Learned estimates of DFT results for materials that may not exist (not first-principles results).

ML-r²SCAN run on UNi2Ge2 (I4/mmm, No. 139) finished: enthalpy of formation = -0.51 eV/atom
ML-GGA-PBEsol run on Pt2FeAl (P-6m2, No. 187) finished: intrinsic resistivity at 300 K = 13.0 uOhm cm